According to ML-r2SCAN+rVV10, Tc$_{2}$Se$_{3}$Cl$_{2}$O$_{3}$ (P1, triclinic) has a hole density-of-states effective mass of 5.1 m0. At the ML-r2SCAN+rVV10 shifted to the HSE06 gap level, KTlB2I8 (P-1) shows a n$_{∞}$ of 2.06.